Machine-learning estimates, not calculations

Task: estimate the surrogate HSE06 result for migration of interstitial aluminum in ZnTe in F-43m (zinc-blende, charge +1).
Answer: hopping barrier for long-range diffusion 0.95 eV

Q: What does ML-estimated HSE06 give for As on the N sublattice as a nearest neighbour of the La_Ga substitutional defect in wurtzite GaN in P63mc (remark: shallow levels aren't counted)?
A: The +2/+1 level below the conduction band minimum is 2.73 eV.

Task: estimate the surrogate HSE06 result for substitutional phosphorus on the nitrogen sublattice beside boron in place of one silicon atom in orthorhombic Si2N2O (remark: shallow levels aren't counted).
Answer: depth of the 0/-1 level below the CBM 4.07 eV

Task: estimate the estimated HSE06 result for an In_Si substitution beside arsenic on the nitrogen site in beta-Si3N4.
Answer: neutral-state association energy 1.6 eV

Q: What does ML-HSE06 give for Nb occupying one Zr site in the first coordination shell of one Zn atom in place of a host Zr atom in monoclinic ZrO2 in P21/c (remark: shallow levels aren't counted)?
A: The thermodynamic charge transition level (-2/-3) from the valence band is 4.82 eV.

Task: estimate the ML-predicted HSE06 result for the O monovacancy and Na on the Zr sublattice on neighbouring sites in HfZrO4 in Pc (an ordered alloy).
Answer: binding energy for all-neutral constituents 6.58 eV

Task: estimate the ML-predicted HSE06 result for a N interstitial beside a Cr interstitial in silicon.
Answer: binding energy when E_F lies at the conduction band's bottom 1.89 eV

Task: estimate the surrogate r2SCAN result for migration of interstitial Zn in Ga2O3 in C2/m (β-phase, charge 0).
Answer: migration energy 0.48 eV

Q: What does ML-predicted r2SCAN give for Al on interstitial sites [-1] in fluorite CaF2?
A: The rate-limiting migration barrier is 0.94 eV.

Task: estimate the ML-predicted HSE06 result for magnesium on the hafnium site next to a chromium atom at an interstitial site in polar orthorhombic HfO2.
Answer: binding energy (positive if they attract) (Mg_Hf(-2) + Cr_i(+3) → Mg_Hf–Cr_i(+1)) 2.23 eV

Task: estimate the ML-HSE06 result for the Cu_Si-P_Si complex in α-quartz SiO2 in P3221.
Answer: stabilization energy of the pair in Cu_Si(-3) + P_Si(+1) → Cu_Si–P_Si(-2) 3.17 eV

Task: estimate the surrogate HSE06 result for the As_O substitutional defect immediately neighbouring one Li atom in an interstitial position in rutile TiO2 in P42/mnm (remark: shallow levels aren't counted).
Answer: transition level for +6/+2 relative to the VBM 1.78 eV

Task: estimate the ML-predicted r2SCAN result for diffusing Sb interstitials in charge state -1 in ZrSiO4 (zircon-type).
Answer: kinetic barrier to long-range diffusion 0.5 eV

Q: What does ML-predicted HSE06 give for Br on the As sublattice immediately neighbouring one Sn atom in place of a host Ga atom in zinc-blende GaAs?
A: The binding energy (positive if they attract) (Fermi level at the valence band's top) is -0.84 eV.

Q: What does surrogate HSE06 give for substitutional Li on the Al site directly beside a single Te atom replacing O in corundum (Al2O3) (remark: shallow levels aren't counted)?
A: The transition level above valence band (+2/0) is 2.15 eV.

Q: What does surrogate HSE06 give for the Cl_N substitutional defect and C occupying one N site side by side in h-BN in P63/mmc (remark: shallow levels aren't counted)?
A: The transition level above valence band (+1/0) is 4.51 eV.

Q: What does ML-HSE06 give for a complex of a Na_W substitution and Y in place of one W atom in 2H-WS2 in P63/mmc?
A: The neutral binding energy is 1.72 eV.

Task: estimate the ML-estimated HSE06 result for Ta on In's site next to Zr on In's site in bixbyite In2O3.
Answer: binding energy evaluated at mid-gap -0.57 eV

Q: What does ML-HSE06 give for Te at an O site paired with an extra, interstitial N atom in MgO in Fm-3m (remark: shallow levels aren't counted)?
A: The location of ε(+1/0) above the valence band edge is 2.94 eV.

Task: estimate the surrogate HSE06 result for Ag substituting for Zn next to substitutional Cu on the Zn sublattice in wurtzite ZnO in P63mc.
Answer: pair binding energy at total charge +1 0.25 eV

Q: What does surrogate HSE06 give for the Mg_Si substitutional defect with one B atom in place of a host C atom as its nearest neighbour in 4H-SiC?
A: The energy lowering upon pairing, B_C(-1) + Mg_Si(-1) → B_C–Mg_Si(-2) is 0.07 eV.

Task: estimate the estimated HSE06 result for F in place of one P atom paired with substitutional Sn on the In sublattice in zinc-blende InP.
Answer: binding energy (Fermi level at the valence band's top) -0.7 eV

Q: What does ML-estimated HSE06 give for the Ba_W-V_Se pair in 2H-WSe2 (remark: shallow levels aren't counted)?
A: The (0/-1) level measured from the valence band maximum is 0.78 eV.

Q: What does ML-HSE06 give for a complex of substitutional La on the Ge site and O at a site normally held by Ge at nearest-neighbour separation in SiGe, ordered as zinc blende (the real alloy is random)?
A: The equilibrium binding energy at the valence band's top is 1.02 eV.